Estimated by a model fitted to DFT

Within ML-estimated HSE06, interstitially diffusing Mn in charge state +3 in SiC [P63mc] (4H) is found to have a migration barrier of 2.93 eV.